Machine-learning estimates, not calculations

a film of orthorhombic Cr3C2(001) on cubic YP(100) was studied in ML-predicted r2SCAN+rVV10, where its ideal work of separation equals 2.64 J m-2. Within ML-predicted r2SCAN+rVV10, a film of orthorhombic IrGe(001) on orthorhombic Co2Si(100) is found to have an ideal work of separation of 3.7 J m-2. Pb(001) on a β-gallia-structured Al2O3(100) substrate was studied in ML-predicted r2SCAN+rVV10 (remark: this method failed a lab check: a work of adhesion's change between two substrates), where its ideal work of separation equals 0.36 J m-2. Within ML-predicted r2SCAN+rVV10, I4/mmm TiAl3(112) on Pmc21 AlInN2(010) [wurtzite (10-10)] (remark: this method failed a lab check: work of separation) is found to have an ideal work of separation of 2.32 J m-2. Within ML-predicted r2SCAN+rVV10, a film of cubic Pd13Te3(100) on cubic RbCaF3(100) (remark: this method failed a lab check: work of separation) is found to have an ideal work of separation of 0.67 J m-2. Within ML-predicted r2SCAN+rVV10, a film of hexagonal Zn(0001) on rhombohedral GeSb2Te4(0001) (remark: this method failed a lab check: work of separation) is found to have an ideal work of separation of 0.51 J m-2. Within ML-predicted r2SCAN+rVV10, a film of cubic Ni3Ge(100) on fcc Ni(111) is found to have an ideal work of separation of 4.65 J m-2. Within ML-predicted r2SCAN+rVV10, a film of cubic NbC(100) on hexagonal TaSi2(10-10) is found to have an ideal work of separation of 2.7 J m-2. a film of cubic Cu3VS4(110) on cubic GaP(110) was studied in ML-predicted r2SCAN+rVV10, where its ideal work of separation equals 0.97 J m-2. a film of trigonal Ag2F(10-10) on cubic ScS(100) was studied in ML-predicted r2SCAN+rVV10, where its ideal work of separation equals 1.98 J m-2. Pm-3m YMg(111) on P-3c1 Mg4Ta2O9(0001) was studied in ML-predicted r2SCAN+rVV10 (remark: this method failed a lab check: work of separation), where its ideal work of separation equals 2.17 J m-2. a film of cubic FeCo(110) on tetragonal YSi2(001) was studied in ML-predicted r2SCAN+rVV10, where its ideal work of separation equals 3.46 J m-2. Within ML-predicted r2SCAN+rVV10, a film of wurtz-stannite Cu2ZnSiS4(110) on wurtz-stannite Cu2MgSiS4(110) is found to have an ideal work of separation of 0.94 J m-2. a film of tetragonal HfH2(112) on cubic InSb(100) was studied in ML-predicted r2SCAN+rVV10 (remark: this method failed a lab check: work of separation), where its ideal work of separation equals 1.32 J m-2. a film of tetragonal Co2B(211) on CsCl-type HoHg(100) was studied in ML-predicted r2SCAN+rVV10, where its ideal work of separation equals 3.71 J m-2. a film of bcc Mo(110) on monoclinic Nb2Se(100) was studied in ML-predicted r2SCAN+rVV10, where its ideal work of separation equals 3.12 J m-2. Within ML-predicted r2SCAN+rVV10, a film of rock-salt LiF(100) on cubic MgAl2O4(110) is found to have an ideal work of separation of 0.58 J m-2. Within ML-predicted r2SCAN+rVV10, a film of monoclinic Ag2SiS3(10-1) on orthorhombic Pb3O4(110) is found to have an ideal work of separation of 0.4 J m-2. Within ML-predicted r2SCAN+rVV10, a film of CsCl-type PrHg(100) on bcc W(110) is found to have an ideal work of separation of 3.21 J m-2. a film of orthorhombic Cr3C2(001) on β′-TaRu(110) was studied in ML-predicted r2SCAN+rVV10, where its ideal work of separation equals 5.44 J m-2. Within ML-predicted r2SCAN+rVV10, a film of C15 ZrW2(111) on hexagonal ZrNi3(0001) is found to have an ideal work of separation of 5.02 J m-2. Within ML-predicted r2SCAN+rVV10, a film of hexagonal Zn(0001) on hexagonal Be(10-10) is found to have an ideal work of separation of 2.01 J m-2. a film of cubic SrF2(111) on cubic LiCl(100) was studied in ML-predicted r2SCAN+rVV10, where its ideal work of separation equals 0.51 J m-2. a film of orthorhombic FeB(110) on cubic SnF3(100) was studied in ML-predicted r2SCAN+rVV10 (remark: this method failed a lab check: work of separation), where its ideal work of separation equals 0.54 J m-2. Within ML-predicted r2SCAN+rVV10, a film of tetragonal Zr9S2(101) on orthorhombic Si2N2O(100) (remark: this method failed a lab check: work of separation) is found to have an ideal work of separation of 3.59 J m-2. a film of cubic ZrB12(100) on triclinic HfZrO4(001) [baddeleyite (001)] was studied in ML-predicted r2SCAN+rVV10 (remark: this method failed a lab check: work of separation), where its ideal work of separation equals 2.47 J m-2. a film of δ-NbN(100) on hexagonal Pt2Ge(10-11) was studied in ML-predicted r2SCAN+rVV10, where its ideal work of separation equals 2.05 J m-2. Within ML-predicted r2SCAN+rVV10, a film of body-centered tetragonal In(001) on orthorhombic SrSn(111) is found to have an ideal work of separation of 1.01 J m-2. a film of chalcopyrite CuInTe2(001) on rock-salt NaI(100) was studied in ML-predicted r2SCAN+rVV10, where its ideal work of separation equals 0.16 J m-2. a film of hexagonal Nb5N6(0001) on cubic Ir(111) was studied in ML-predicted r2SCAN+rVV10, where its ideal work of separation equals 2.89 J m-2. NiAl(110) on a TaN-terminated Ta2N(11−21) substrate was studied in ML-predicted r2SCAN+rVV10 (remark: this method has passed no lab check, and failed one on pairs that react), where its ideal work of separation equals 3.42 J m-2. Within ML-predicted r2SCAN+rVV10, a film of cubic Nb3Ge(100) on B2 TiTc(110) is found to have an ideal work of separation of 4.28 J m-2.